Values estimated by a neural network for known or invented materials (not calculations):

crystal	symmetry	theory	result
Gd4V3O4Se5	R-3m, rhombohedral	ML-DFT (r2SCAN)	magnetization 0.001 T
La4ScSi2NiC2	P63/mmc, hexagonal	ML-DFT (r2SCAN)	CIELAB lightness 73.9
Ce2Ni2Ge	Immm	ML-DFT (r2SCAN)	550 nm reflectance 53.7 %
Ba6Mn5O15	R32, rhombohedral	ML-r2SCAN+U	estimated smallest direct gap 1.71 eV